Machine-learning estimates, not calculations

{"compound": "zincblende ZnTe", "system": "Sn substitutional on Zn next to Cu in an interstitial position (Sn_{Zn}–Cu_{i})", "method": "ML-HSE", "E_bind for (Sn_{Zn}–Cu_{i})^••• from Sn_{Zn}^•• + Cu_{i}^• (isolated defects minus complex) [eV]": -0.6}
{"compound": "zincblende InP", "space_group": "F-43m", "system": "Be substitutional on In next to Cr in an interstitial position (Be_{In}–Cr_{i})", "method": "estimated HSE", "E_bind for (Be_{In}–Cr_{i})^• from Be_{In}′ + Cr_{i}^•• (isolated defects minus complex) [eV]": 1.05}
{"compound": "corundum (Al2O3)", "system": "C substitutional on O next to a Cd substitutional on Al (CO–CdAl)", "method": "surrogate HSE", "E_bind for (C_{O}–Cd_{Al})^••• from C_{O}^•••• + Cd_{Al}′ (isolated defects minus complex) [eV]": 3.19}
{"compound": "diamond cubic Si", "space_group": "Fd-3m", "system": "Ag on Si's site next to interstitial O", "method": "ML-estimated HSE", "E_bind for EF at midgap (isolated defects minus complex) [eV]": 0.5}
{"compound": "ordered Hf0.5Zr0.5O2", "space_group": "Pc", "system": "P substitutional on Zr next to a Si substitutional on Hf (PZr–SiHf), ordered mixed crystal", "method": "ML-estimated HSE", "E_bind for (P_{Zr}–Si_{Hf})′ from P_{Zr}′ + Si_{Hf}^× (isolated defects minus complex) [eV]": 0.81}
{"compound": "fluorite CeO2", "system": "Sc substitutional on Ce next to Cl in an interstitial position (Sc_{Ce}–Cl_{i})", "method": "estimated HSE", "E_bind for EF at midgap (isolated defects minus complex) [eV]": 0.96}
{"compound": "HfSiO4", "space_group": "I41/amd", "system": "Te on O's site next to interstitial Be", "method": "ML-estimated HSE", "E_bind for EF at midgap (isolated defects minus complex) [eV]": 0.55}
{"compound": "4H-SiC", "space_group": "P63mc", "system": "interstitial C next to interstitial Li", "method": "surrogate HSE", "E_bind for EF at midgap (isolated defects minus complex) [eV]": 1.03}
{"compound": "beta-Si3N4", "space_group": "P63/m", "system": "Ge on Si's site next to interstitial Be", "method": "estimated HSE", "E_bind for (Ge_{Si}–Be_{i})^× from Ge_{Si}^× + Be_{i}^× (isolated defects minus complex) [eV]": 1.53}
{"compound": "zincblende ZnS", "system": "Ti substitutional on Zn next to Mn in an interstitial position (Ti_{Zn}–Mn_{i})", "method": "ML-HSE", "E_bind for (Ti_{Zn}–Mn_{i})^•••• from Ti_{Zn}^•• + Mn_{i}^•• (isolated defects minus complex) [eV]": -1.44}
{"compound": "beta-Ga2O3", "space_group": "C2/m", "system": "Mo substitutional on Ga next to an O monovacancy (MoGa–VO)", "method": "ML-HSE", "E_bind for (Mo_{Ga}–V_{O})^••• from Mo_{Ga}^• + V_{O}^•• (isolated defects minus complex) [eV]": -0.64}
{"compound": "ZnGaInO4", "space_group": "P2/m", "system": "Nb substitutional on In next to a Se substitutional on O (NbIn–SeO), ordered mixed crystal", "method": "surrogate HSE", "E_bind for (Nb_{In}–Se_{O})^•• from Nb_{In}^•• + Se_{O}^× (isolated defects minus complex) [eV]": -0.02}
{"compound": "alpha-quartz GeO2", "space_group": "P3121", "system": "C on O's site next to Mo on Ge's site", "method": "estimated HSE", "E_bind for (C_{O}–Mo_{Ge})^• from C_{O}^× + Mo_{Ge}^• (isolated defects minus complex) [eV]": 1.83}
{"compound": "BN", "space_group": "F-43m", "system": "Ni in an interstitial position next to O in an interstitial position (Ni_{i}–O_{i})", "method": "ML-predicted HSE", "E_bind for (Ni_{i}–O_{i})^× from Ni_{i}^× + O_{i}^× (isolated defects minus complex) [eV]": 1.58}
{"compound": "HfO2", "space_group": "Pca21", "system": "Sc on Hf's site next to interstitial Ni", "method": "ML-predicted HSE", "E_bind for (Sc_{Hf}–Ni_{i})^• from Sc_{Hf}′ + Ni_{i}^•• (isolated defects minus complex) [eV]": 0.71}
{"compound": "B3 AlAs", "system": "Te substitutional on As next to a Zn substitutional on Al (TeAs–ZnAl)", "method": "ML-predicted HSE", "E_bind for (Te_{As}–Zn_{Al})^× from Te_{As}^• + Zn_{Al}′ (isolated defects minus complex) [eV]": 0.58}